Surrogate-model predictions

Ti(0001) on YVO4(110) (zircon structure) | surrogate r2SCAN+rVV10 (remark: this method failed a lab check: a work of adhesion's change between two substrates) | work of separation: 2.44 J/m²
P63/mmc Be(10-10) on a P-6m2 WC(10-10) substrate | surrogate r2SCAN+rVV10 | work of separation: 3.77 J/m²